Approximate values from a learned model for real and hypothetical materials

ML-r²SCAN+U run on LiScGeO4 (space group P4_122, tetragonal) finished: energy of formation = -2.74 eV/atom
ML-r²SCAN+rVV10 run on ZnPdI6 (space group R3, rhombohedral) finished: energy of formation = -0.30 eV/atom